# Predictions of a model fitted to DFT for real and hypothetical materials

ML-HSE run on C6H10N2O4 (Ibam) finished: predicted bandgap = 5.05 eV
ML-r²SCAN+rVV10 with HSE06 band edges run on PbZrO₃ (100) (Pbam) on Si (100) (Fd3̄m), coincidence cell 3 finished: ΔEv (PbZrO₃ relative to Si) = -1.16 eV
ML-r²SCAN+rVV10 run on Y (0001)–1L α-In₂Se₃ (octahedral In down) interface finished: ideal work of separation (unrelaxed) = 6.05 J/m^2
ML-r²SCAN run on Ca₃Ru₄In₄ (I4̄3m) finished: formation energy per atom = -0.23 eV atom⁻¹